Estimates for ideal, clean interfaces

| Crystal | Functional | Remark | Result |
|---|---|---|---|
| Au (111)/RuB2 (110) | surrogate r²SCAN+rVV10 | this method has passed no lab check, and failed one on pairs that react | ideal work of separation (W_sep) 2.53 J/m² |
| CuZn (110)/rutile-structured TiO2 (101) | surrogate r²SCAN+rVV10 | this method failed a lab check: a work of adhesion's change between two substrates | ideal work of separation (W_sep) 0.94 J/m² |
| Fddd TiGe2 (001) on a P63/mmc Ru (10-11) substrate | surrogate r²SCAN+rVV10 | - | separation work 4.84 J/m² |
| I4/mmm HfH2 (112) on a P4/mbm Nb3Si2 (110) substrate | surrogate r²SCAN+rVV10 | - | separation work 2.89 J/m² |